Approximate values from a learned model for materials that may not exist (not first-principles results):

We ran ML-DFT (r2SCAN) on Pt<sub>2</sub>FeHf<sub>6</sub> in Amm2 and found that its imaginary part of the interband dielectric function at 5 eV is 10.1. When Zn<sub>2</sub>La<sub>3</sub>Ge in P4/mmm is calculated with ML-DFT (r2SCAN), the imaginary part of the interband dielectric function at 5 eV is 6.78. When NbCr4Zn3 in P4/mmm is calculated with ML-DFT (r2SCAN), the imaginary part of the interband dielectric function at 5 eV is 8.9. When RhPdAgSn in F-43m is calculated with ML-DFT (r2SCAN), the imaginary part of the interband dielectric function at 5 eV is 6.89. When Mg5Al5Pt4 in Cmmm is calculated with ML-DFT (r2SCAN), the imaginary part of the interband dielectric function at 5 eV is 5.10. When Ag<sub>3</sub>Cu<sub>3</sub>In<sub>8</sub>Ge<sub>4</sub> in P2/m is calculated with ML-DFT (r2SCAN), the imaginary part of the interband dielectric function at 5 eV is 3.45. We ran ML-DFT (r2SCAN) on Sc4Pd12Al in Im-3m and found that its imaginary part of the interband dielectric function at 5 eV is 6.62. When Ca3Pd2Ru4 in C2/m is calculated with ML-DFT (r2SCAN), the imaginary part of the interband dielectric function at 5 eV is 5.81. We ran ML-DFT (r2SCAN) on Au<sub>6</sub>Ni<sub>2</sub>Si in P-62m and found that its imaginary part of the interband dielectric function at 5 eV is 6.05. When Pd<sub>3</sub>CuCa<sub>2</sub>Ge<sub>4</sub> in P-4m2 is calculated with ML-DFT (r2SCAN), the imaginary part of the interband dielectric function at 5 eV is 6.96. When Zn<sub>7</sub>Rh in P3 is calculated with ML-DFT (r2SCAN), the imaginary part of the interband dielectric function at 5 eV is 6.63. We ran ML-DFT (r2SCAN) on La<sub>4</sub>Ge<sub>2</sub>Te in I4mm and found that its imaginary part of the interband dielectric function at 5 eV is 8.43. We ran ML-DFT (r2SCAN) on Ta<sub>12</sub>Y<sub>5</sub>CaS<sub>27</sub> in P-4m2 and found that its imaginary part of the interband dielectric function at 5 eV is 8.05. When RhBaSi<sub>2</sub> in Cmcm is calculated with ML-DFT (r2SCAN), the imaginary part of the interband dielectric function at 5 eV is 6.97. We ran ML-r²SCAN+rVV10 on FeSr in P6<sub>3</sub>/mmc and found that its imaginary part of the interband dielectric function at 5 eV is 2.28. We ran ML-DFT (r2SCAN) on Au<sub>4</sub>CoNi<sub>5</sub> in P4/mmm and found that its imaginary part of the interband dielectric function at 5 eV is 5.34.